Estimated by a model fitted to DFT

crystal & method & remark & interfacial work of separation [J/m^2] \\
\hline
SnSe(100) (Pnma)/InF$_{3}$(01$\bar{1}$2) (R$\bar{3}$c) junction & ML-predicted r²SCAN+rVV10 & - & 0.3 \\
R-3m KErS2(0001) on I-42d CuInSe2(110) & ML-predicted r²SCAN+rVV10 & - & 0.3 \\
Fm-3m Al(100) on Fm-3m Au(110) & ML-predicted r²SCAN+rVV10 & - & 2.8 \\
Pm-3m VIr3(100) on P4/mmm BaNb4O6(100) & ML-predicted r²SCAN+rVV10 & - & 4 \\
BaMg$_{2}$P$_{2}$(0001) (P$\bar{3}$m1)/LaAlO$_{3}$(110) (Pm$\bar{3}$m) junction & ML-predicted r²SCAN+rVV10 & - & 1.1 \\
HfB$_{2}$(10$\bar{1}$1) (P6/mmm)/B$_{6}$P(10$\bar{1}$1) (R$\bar{3}$m) junction & ML-predicted r²SCAN+rVV10 & this method failed a lab check: work of separation & 2.9 \\
Os(0001) deposited on La$_{2}$SiO$_{5}$(100) (X1 oxyorthosilicate structure) & ML-predicted r²SCAN+rVV10 & this method failed a lab check: a work of adhesion's change between two substrates & 1 \\
Li(110) (Im$\bar{3}$m)/Li$_{2}$ZrF$_{6}$(10$\bar{1}$1) (P$\bar{3}$1m) junction & ML-predicted r²SCAN+rVV10 & this method failed a lab check: work of separation & 0.7 \\
HoHg(111) (Pm$\bar{3}$m)/MoP$_{2}$(111) (Cmc2$_{1}$) junction & ML-predicted r²SCAN+rVV10 & - & 2.7 \\
Pd$_{2}$Si(10$\bar{1}$0) (P$\bar{6}$2m)/GaS(0001) (P6$_{3}$/mmc) junction & ML-predicted r²SCAN+rVV10 & this method failed a lab check: work of separation & 0.8 \\
PrB$_{6}$(111) (Pm$\bar{3}$m)/CaCd$_{2}$As$_{2}$(0001) (P$\bar{3}$m1) junction & ML-predicted r²SCAN+rVV10 & this method failed a lab check: work of separation & 0.8 \\
V(110) deposited on Al-terminated Ti$_{2}$AlN(0001) (211 MAX structure) & ML-predicted r²SCAN+rVV10 & this method has passed no lab check, and failed one on pairs that react & 4 \\
P-3m1 MgCl2(0001) on Fm-3m SrCl2(111) & ML-predicted r²SCAN+rVV10 & - & 0.2 \\
Ta$_{2}$C(0001) (P$\bar{3}$m1)/YScO$_{3}$(100) (Pnma) junction & ML-predicted r²SCAN+rVV10 & this method failed a lab check: work of separation & 2.3 \\
Ti$_{3}$Al(0001) (P6$_{3}$/mmc)/WC(11$\bar{2}$0) (P$\bar{6}$m2) junction & ML-predicted r²SCAN+rVV10 & - & 5.8 \\
TaB$_{2}$(10$\bar{1}$1) (P6/mmm)/ErNiSb(110) (F$\bar{4}$3m) junction & ML-predicted r²SCAN+rVV10 & this method failed a lab check: work of separation & 2.4 \\
MoP(0001) (P$\bar{6}$m2)/ZrO$_{2}$(101) (P4$_{2}$/nmc) junction & ML-predicted r²SCAN+rVV10 & this method failed a lab check: work of separation & 2 \\
Ni(111) (Fm$\bar{3}$m)/NbTe$_{2}$(10$\bar{1}$) (C2/m) junction & ML-predicted r²SCAN+rVV10 & - & 1.5 \\
Hf$_{3}$Ge(100) (P4$_{2}$/n)/HfSe$_{3}$(10$\bar{1}$) (P2$_{1}$/m) junction & ML-predicted r²SCAN+rVV10 & this method failed a lab check: work of separation & 3.3 \\
Pt$_{3}$Ge$_{2}$(100) (Pnma)/RbNdSe$_{2}$(10$\bar{1}$4) (R$\bar{3}$m) junction & ML-predicted r²SCAN+rVV10 & this method failed a lab check: work of separation & 1.1 \\
Mg(0001) (P6$_{3}$/mmc)/CaTa$_{4}$O$_{11}$(11$\bar{2}$0) (P6$_{3}$22) junction & ML-predicted r²SCAN+rVV10 & this method failed a lab check: work of separation & 1.4 \\
Ra(110) (Im$\bar{3}$m)/ZrS(001) (P4/nmm) junction & ML-predicted r²SCAN+rVV10 & - & 0.8 \\
BiTi$_{8}$O$_{7}$(010) (Cmmm)/FePt(101) (P4/mmm) junction & ML-predicted r²SCAN+rVV10 & - & 2.9 \\
P42/mnm RuO2(101) on I41/amd Mo2N(100) & ML-predicted r²SCAN+rVV10 & - & 2.9 \\